| Crystal | Space group | Theory | B0 [GPa] |
|---|---|---|---|
| CHf6Zr2 | No. 31 | ML-r2SCAN | 114 |